Neural-network predictions for possibly hypothetical materials (not calculations)

With ML-r²SCAN, we obtain for TeCu3P3 [Pm-3n, #223] a rms Fermi velocity of 6.10 ×10⁵ m/s.
Calculations on Ba4Au3Zn [Pmm2, #25] with ML-r²SCAN yield a reflectance (450 nm) of 31.8 %.
Calculations on Rh2InNi [P4/mmm, #123] with ML-r²SCAN yield a states at the Fermi level of 0.596 per eV per atom.
With ML-r²SCAN, we obtain for Ca2Pd3AgGa4 [P-4m2, #115] an interband ε2 (0.5 eV) of 105.
Calculations on a film of NaCl-type InTe(110) on rhombohedral TlBiS2(01-12) with ML-r²SCAN+rVV10 yield an interface dipole of 0.37 eV.
With ML-r²SCAN, we obtain for HfAl4Ge4Mo2Au [P-6m2, #187] a density of 8.15 g/cm³.
Calculations on Li on Cd's site in MgCdTe2 [I-42d] (in the growth that favours it most) with ML-r²SCAN+rVV10 with HSE06 band edges (remark: further charges may be stable) yield a formation energy with Fermi level at valence band top (charge -1) of 1.47 eV.
Calculations on Sr3LaNi8 [R3m, #160] with ML-r²SCAN yield a hydrostatic bulk modulus of 85 GPa.